CrFeSr$_{2}$O$_{5}$ (space group Pmc2$_{1}$) / ML-r2SCAN+U / D$_{calc}$: 5.15 g/cm3
BaTiGe3 (space group P63/mmc) / ML-DFT (r2SCAN) / transverse sound velocity: 2.94 km/s
Bi$_{2}$Ta$_{3}$ (space group Immm) / ML-r2SCAN+rVV10 / DOS(E$_{F}$) (with SOC): 0.577 per eV per atom
Tc$_{5}$GeIr$_{2}$ (space group Amm2) / ML-DFT (r2SCAN) / Young's modulus (Y): 383 GPa
Ba4Ca4Ge2RhO14 (space group P-1) / ML-DFT (r2SCAN) / F$_{vib}$ including zero-point energy at 50 K: 55.7 meV per atom
Zr$_{7}$Sc$_{8}$N$_{6}$ (space group R$\bar{3}$m) / ML-DFT (r2SCAN) / N(E$_{F}$): 0.539 per eV per atom
Sc₆Pa₂PdS₇ (space group No. 88) / ML-r2SCAN+rVV10 / cohesion energy calculated with SO coupling: 5.76 eV per atom
C$_{7}$H$_{6}$FMnS$_{4}$ (space group C2/c) / ML-r2SCAN+rVV10 / zone-center wavenumber ν$_{LO}$ of the highest longitudinal mode: 3072 1/cm